Rh₃NiV₂ (Cmmm), Va_{Rh}⁰, Rh-rich limit by ML-r²SCAN -> E_form 2.63 eV
CaSr₅O₆ (C2/m), Vac_{O}⁰, O-rich limit by ML-r²SCAN -> E_form 6.95 eV
Li₄CaB₁₀O₂₀H₄ (P2₁), Vac_{Ca}⁰, Ca-rich limit by ML-r²SCAN -> E_form 11.52 eV
InCr₂Te (P6₃/mmc), Vac_{In}⁰, In-rich limit by ML-r²SCAN -> E_form 1.17 eV
ZnRh₂Sc (P4/mmm), Vac_{Rh}⁰, Rh-rich limit by ML-r²SCAN -> E_form 1.61 eV
FeTbC₂ (Pnma), Vac_{C}⁰, C-rich limit by ML-r²SCAN -> E_form 0.82 eV
CaBaGe (Pnma), Vac_{Ca}⁰, Ca-rich limit by ML-r²SCAN -> E_form 2.38 eV
EuTlTe₂ (R-3m), Vac_{Eu}⁰, Eu-rich limit by ML-r²SCAN+rVV10 -> E_form 5.57 eV